the Zr2Si–AlGaN2(0001) interface was studied in ML-r2SCAN meta-GGA, where its interfacial energy equals -0.41 J/m^2.
the Al0.4375Ga0.5625As0.6875P0.3125–GaAs0.3125P0.6875 heterointerface, strained to In0.1875Al0.8125P (001) was studied in ML-HSE06 + SOC (remark: this method failed a lab check), where its electron barrier from Al0.4375Ga0.5625As0.6875P0.3125 into GaAs0.3125P0.6875 equals 0.11 eV.